Estimates for ideal, clean interfaces

We ran ML-estimated r2SCAN+rVV10 on a Pnma ZrPtGe (100)/Pm-3m LaAlO3 (110) stack (remark: this method failed a lab check: work of separation) and found that its work of interfacial separation is 2.29 J/m2.

When Fm-3m CoSi2(110) on Fd-3m YIr2(110) is calculated with ML-estimated r2SCAN+rVV10, the work of interfacial separation is 4.5 J/m2.